formula, space group, case, method, remark, result
Cd(0001)–NaTaO3(120) (orthorhombic perovskite structure) interface, -, -, ML-r2SCAN+rVV10 with HSE06 band edges, -, electron injection barrier -0.10 eV
CsSi4O4(P3O10)(P2O7)2, P-1, -, ML-r2SCAN+U, -, formation enthalpy -2.48 eV per atom
triclinic Cr2Mg3Rb6Se10, "P1, #1", -, ML-r2SCAN+rVV10, -, shear modulus G 8.5 GPa
tetragonal Ni9CaO10, "P4/mmm, #123", -, ML-r2SCAN+U, -, B_0 195 GPa
trigonal Rh7Pd6Ga6Sc4Y3, "P-3m1, #164", -, ML-r2SCAN, -, plasma frequency 3.26 eV
Mg3La contact on Ge(111), -, -, ML-r2SCAN, -, areal energy density of the interface -0.80 J/m²
amorphous SiZrOx (Si:Zr = 73:27), -, -, ML-r2SCAN+rVV10, a learned potential made the glass, Young's modulus 69 GPa
trigonal Pt8AgSc3Se12, "P-3m1, #164", -, ML-HSE06, -, estimated bandgap 0.61 eV
"amorphous Ba–Ge–Si–Se (8 at.% Ba, 21 at.% Ge, 18 at.% Si and 53 at.% Se)", -, -, ML-r2SCAN+D3, a learned potential made the glass, estimated E_g excluding tail states 1.87 eV
"amorphous Ge–Si–Se–S (37 at.% Ge, 8 at.% Si, 16 at.% Se and 39 at.% S)", -, -, ML-HSE06, a learned potential made the glass, estimated E_g excluding tail states 2.33 eV
Hg0.3125Mg0.6875S0.75Se0.1875Te0.0625/In0.0625Ga0.9375Sb on In0.375Ga0.625As(001), -, -, ML-HSE06+SOC, this method failed a lab check, VBO (Hg0.3125Mg0.6875S0.75Se0.1875Te0.0625 relative to In0.0625Ga0.9375Sb) -2.05 eV
cubic ordered Cd0.25Zn0.75S, "P-43m, #215", -, ML-r2SCAN+rVV10, -, orientation-averaged linear expansion coefficient α(300 K) 6.3 ×10⁻⁶ K⁻¹
Zr3Ti10Tl20Sn2N40, C2/m, -, ML-r2SCANh, -, electronic contribution to the dielectric constant 10.3
GdB3O6, R3, -, ML-r2SCAN, -, average electron effective mass 33 m_0
Ni4B3 on α-Ga2O3(0001), -, -, ML-r2SCAN with HSE06 band edges, this method failed a lab check, electron injection barrier 0.66 eV
tetragonal CuPd2Ni, "I4/mmm, #139", -, ML-r2SCAN, -, plasma frequency 5.59 eV
Ni5Ga3 contact on SiGe(001), -, -, ML-r2SCAN with HSE06 band edges, this method failed a lab check, electron injection barrier 0.68 eV
orthorhombic BaCa2Se3, "Immm, #71", -, ML-r2SCAN+rVV10, -, shear modulus G 29.6 GPa
hexagonal ZnCo3Ti2, "P6_3/mmc, #194", (11-22) surface plane, ML-r2SCAN, -, electron work function 4.15 eV
Y5Sn3 contact on CdSe(0001), -, -, ML-r2SCAN with HSE06 band edges, this method failed a lab check, electron injection barrier -0.56 eV
hexagonal ThSe, "P6_3/mmc, #194", -, ML-r2SCAN, -, plasma frequency 3.08 eV
Co7PtSi16, Fm-3m, "neutral Si vacancy, Si-rich", ML-r2SCAN, -, formation enthalpy 1.91 eV
tetragonal SrMn2Al6Si2Pd2, "P4/nmm, #129", -, ML-r2SCAN, -, B_0 91 GPa
monoclinic Y6GeAs2Se3, "C2/m, #12", -, ML-r2SCAN, -, B_0 79 GPa
amorphous GeAlLaOx (Ge:Al:La = 76:14:10), -, -, an ML model of a learned potential, -, mass density (ρ) 3.64 g/cc
orthorhombic Cd2Sc2RbCsS6, "Cmcm, #63", -, ML-HSE06, -, estimated bandgap 3.11 eV
trigonal MnPuLi3Cs2F12, "P-3m1, #164", -, ML-r2SCAN, -, formation enthalpy -3.31 eV per atom
monoclinic YSbSe3, "P2_1/m, #11", Sb-site In, ML-r2SCAN+rVV10 with HSE06 band edges, further charges may be stable, transition level ε(0/-) measured from the VBM 0.92 eV
tetragonal Ce4NaS5, "I4/m, #87", (1 0 0) surface plane, ML-r2SCAN+rVV10, -, electron work function 2.33 eV
PbF2(111) [Fm-3m]/DyCl3(010) [Cmcm] junction, -, -, ML-r2SCAN+rVV10, this method failed a lab check, interfacial work of separation 0.25 J/m²
triclinic SnSrCs6Te2F4, "P-1, #2", -, ML-HSE06, -, estimated bandgap 1.81 eV
monoclinic BaTe4O9, "C2/c, #15", -, "ML-r2SCAN, without spin-orbit coupling, over all directions", -, average electron effective mass 2.10 m_0